Surrogate-model predictions

[ML-estimated r2SCAN+rVV10] Ti (0001) on a CaSnO3 (001) substrate (remark: this method failed a lab check: a work of adhesion's change between two substrates): work of separation = 5.03 J/m²
[ML-estimated r2SCAN+rVV10] cubic HfRu (100)/γ′-Cu3Al (001) interface: work of separation = 3.92 J/m²
[ML-estimated r2SCAN+rVV10] cubic Fe4N (100)/monoclinic Hf2Te (001) interface: work of separation = 2.35 J/m²
[ML-estimated r2SCAN+rVV10] Cmcm BaPd(010) on P63/mmc Tb(10-10): work of separation = 1.19 J/m²
[ML-estimated r2SCAN+rVV10] cubic Mg2Ge (111)/monoclinic ZrSe3 (001) interface: work of separation = 0.92 J/m²
[ML-estimated r2SCAN+rVV10] cubic ZrIr3 (100)/fcc Pd (100) interface: work of separation = 5.61 J/m²
[ML-estimated r2SCAN+rVV10] tetragonal Co2B (101)/hexagonal ZnO (11-20) interface (remark: this method failed a lab check: work of separation): work of separation = 1.65 J/m²
[ML-estimated r2SCAN+rVV10] orthorhombic Co2Si (101)/WC-type MoP (10-10) interface: work of separation = 3.99 J/m²
[ML-estimated r2SCAN+rVV10] rhombohedral Ni3S2 (10-11)/tetragonal PrOI (001) interface (remark: this method failed a lab check: work of separation): work of separation = 0.53 J/m²
[ML-estimated r2SCAN+rVV10] Sn (100) on a LaPO4 (001) substrate (remark: this method failed a lab check: a work of adhesion's change between two substrates): work of separation = 0.46 J/m²
[ML-estimated r2SCAN+rVV10] monoclinic Ta2Se3 (10-1)/tetragonal InBi (001) interface: work of separation = 0.37 J/m²
[ML-estimated r2SCAN+rVV10] tetragonal TaP (101)/rhombohedral InF3 (10-14) interface (remark: this method failed a lab check: work of separation): work of separation = 2.04 J/m²
[ML-estimated r2SCAN+rVV10] L21 Co2MnAl (111)/cubic NiAl (110) interface: work of separation = 3.69 J/m²
[ML-estimated r2SCAN+rVV10] cubic Fe4N (110)/B2 ErMg (100) interface: work of separation = 3.12 J/m²
[ML-estimated r2SCAN+rVV10] Fm-3m DyH2(111) on Pm-3n W(111): work of separation = 3.25 J/m²
[ML-estimated r2SCAN+rVV10] rhombohedral Ba2PCl (10-14)/cubic KCl (100) interface: work of separation = 0.55 J/m²